{"formula": "Pt7Cu/Si(110) stack", "xc": "ML-r²SCAN", "interface energy [J/m²]": -3.39}
{"formula": "ScZn12/Ga2AsSb(110) stack", "xc": "ML-r²SCAN", "interface energy [J/m²]": 0.63}
{"formula": "PtGe/ZnSe(001) stack", "xc": "ML-r²SCAN", "interface energy [J/m²]": 1.06}
{"formula": "YSb/CdTe(001) stack", "xc": "ML-r²SCAN", "interface energy [J/m²]": -0.21}